Formula; Space group; Case; Method; Remark; Ionisation energy [eV]
Tl2BS3(010) surface; C2/c; from the bulk band edges; ML-DFT-HSE06; -; 5.14
Zn2OSe(001) surface; Pmmn; from the bulk band edges; ML-DFT-HSE06; -; 5.91
Tb3InS6(010) surface; Pnnm; from the bulk band edges; ML-DFT-HSE06; 4f levels left out; 6.43
BaMnO2Se(131) surface; Cmcm; from the bulk band edges; ML-DFT-r2SCAN; -; 4.89
Ba5As3H(11-22) surface; P63/mcm; from the bulk band edges; ML-r2SCAN+rVV10; -; 2.94
CaTiTeO6; P-31c; (3-1-21) surface, from the bulk band edges; ML-DFT-HSE06; -; 8.59
CsTlSiSe3(10-2) surface; C2/m; from the bulk band edges; ML-DFT-r2SCAN; -; 4.66
Ca2SnO4; I4/mmm; (105) surface, from the bulk band edges; ML-DFT-HSE06; -; 6.41